SrIn2Se4(010) [Pm] was studied in ML-r²SCAN, where its surface formation energy equals 0.44 J m⁻². The (201) surface of SbS3 [P21/m] was studied in ML-r²SCAN+rVV10, where its surface formation energy equals 0.19 J m⁻².